# A fitted model's guesses for known or invented materials (not first-principles results)

Calculations on SrInCu2S3 (Fddd) with ML-G0W0 with spin-orbit coupling yield an estimated band gap of 0.90 eV.
Calculations on Mn3La11C18 (R-3) with ML-hybrid DFT (HSE06) yield an estimated band gap of 0.00 eV.
Calculations on Ba3Si6Ni6C3N10 (P1) with ML-PBE0 yield an estimated band gap of 2.05 eV.
Calculations on La37GeSb7Te29 (R-3m) with ML-hybrid DFT (HSE06) yield an estimated band gap of 0.00 eV.
With ML-hybrid DFT (HSE06), we obtain for CdHfP2O8 (C2/m) an estimated band gap of 5.65 eV.
With ML-hybrid DFT (HSE06), we obtain for RaSnS3 (P63/mmc) an estimated band gap of 1.04 eV.
Calculations on SbMn10MoTe8S4 (P3m1) with ML-hybrid DFT (HSE06) yield an estimated band gap of 0.75 eV.
Calculations on Sr4Mn2PSCl7 (Pm) with ML-hybrid DFT (HSE06) yield an estimated band gap of 2.79 eV.
Calculations on C24H16BaN10Se2 (P-1) with ML-hybrid DFT (HSE06) yield an estimated band gap of 2.50 eV.
Calculations on ZrFr2Sb2 (P1) with ML-hybrid DFT (HSE06) yield an estimated band gap of 0.91 eV.
With ML-hybrid DFT (HSE06), we obtain for K2Li2As4O12·2H2O (P-1) an estimated band gap of 5.79 eV.
Calculations on Hg2CdMgSe4 (I-42m) with ML-DD-RSH-CAM with spin-orbit coupling yield an estimated band gap of 1.41 eV.
Calculations on Zn2Si2Sb3P (C2) with ML-hybrid DFT (HSE06) yield an estimated band gap of 1.17 eV.
Calculations on ZnAs2 (Pna21) with ML-hybrid DFT (HSE06) yield an estimated band gap of 1.69 eV.
Calculations on ZnCaSr4Si2O10 (P2_1) with ML-hybrid DFT (HSE06) yield an estimated band gap of 5.53 eV.
With ML-hybrid DFT (HSE06), we obtain for Fe4MgO6F12 (R3) an estimated band gap of 1.79 eV.